Surrogate-model predictions

crystal & functional & remark & work of separation [J/m²] \\
\hline
orthorhombic ScGe$_{2}$(021)/orthorhombic Au$_{2}$O$_{3}$(110) & surrogate r2SCAN+rVV10 & this method failed a lab check: work of separation & 4.52 \\
orthorhombic KAs(010)/orthorhombic ZnCl$_{2}$(010) & surrogate r2SCAN+rVV10 & - & 0.81 \\
hexagonal AuSn(0001)/rhombohedral Sr$_{2}$NBr(10-14) & surrogate r2SCAN+rVV10 & this method failed a lab check: work of separation & 1.2 \\
tetragonal Ga$_{2}$AsP(100) [zincblende (110)]/cubic Pr$_{2}$O$_{3}$(110) & surrogate r2SCAN+rVV10 & - & 1.53 \\
rhombohedral RbLuO$_{2}$(0001)/hexagonal CdSe(10-10) & surrogate r2SCAN+rVV10 & - & 0.28 \\
I4/mcm Co2B(110) on Pnma PdGe(101) & surrogate r2SCAN+rVV10 & - & 4.15 \\
tetragonal CoPt(001)/orthorhombic BaNb$_{2}$O$_{6}$(010) & surrogate r2SCAN+rVV10 & this method failed a lab check: work of separation & 1.25 \\
hexagonal Ru$_{7}$B$_{3}$(10-10)/orthorhombic FeSi$_{2}$(010) & surrogate r2SCAN+rVV10 & this method failed a lab check: work of separation & 4.3 \\
P42/mnm RuO2(101) on I-42d AgInS2(110) & surrogate r2SCAN+rVV10 & this method failed a lab check: work of separation & 0.8 \\
orthorhombic Cr$_{3}$C$_{2}$(001)/orthorhombic LiC(101) & surrogate r2SCAN+rVV10 & this method failed a lab check: work of separation & 2.28 \\
tetragonal Ti$_{2}$N(111)/cubic GaAs(100) & surrogate r2SCAN+rVV10 & this method failed a lab check: work of separation & 2.91 \\
Ir(111) deposited on NaTaO$_{3}$(120) (orthorhombic perovskite structure) & surrogate r2SCAN+rVV10 & this method failed a lab check: a work of adhesion's change between two substrates & 1.03 \\
orthorhombic CaTi$_{2}$O$_{4}$(021)/tetragonal MnGa(001) & surrogate r2SCAN+rVV10 & - & 2.93 \\
trigonal Ti$_{6}$O(0001)/trigonal CaSb$_{2}$O$_{6}$(11-20) & surrogate r2SCAN+rVV10 & this method failed a lab check: work of separation & 5.85 \\
Fm-3m NaBr(100) on Pnma MoO3(100) & surrogate r2SCAN+rVV10 & - & 0.16 \\
trigonal SrZn$_{2}$As$_{2}$(10-11)/tetragonal CuGaSe$_{2}$(101) & surrogate r2SCAN+rVV10 & - & 0.61 \\
Pnma NiSi(111) on I4/mcm Ba3SiO5(112) & surrogate r2SCAN+rVV10 & this method failed a lab check: work of separation & 0.91 \\
cubic MgAu(111)/cubic HoTl(111) & surrogate r2SCAN+rVV10 & - & 2.2 \\
P63/mcm Hf5Al3N(10-11) on Immm Nb3B4(101) & surrogate r2SCAN+rVV10 & - & 4.46 \\
tetragonal CoSn$_{2}$(101)/orthorhombic Nb$_{2}$C(100) & surrogate r2SCAN+rVV10 & - & 2.9 \\
monoclinic Al$_{2}$O$_{3}$(100)/orthorhombic Pb$_{2}$OClF(010) & surrogate r2SCAN+rVV10 & - & 0.34 \\
Fm-3m Co2MnSi(110) on R-3m KDyS2(10-14) & surrogate r2SCAN+rVV10 & this method failed a lab check: work of separation & 1.23 \\
cubic ThRh$_{3}$(111)/orthorhombic Cu$_{3}$Ge(001) & surrogate r2SCAN+rVV10 & - & 3.24 \\
P-3m1 Ag2F(01-11) on Fm-3m Pt(111) & surrogate r2SCAN+rVV10 & - & 2.15 \\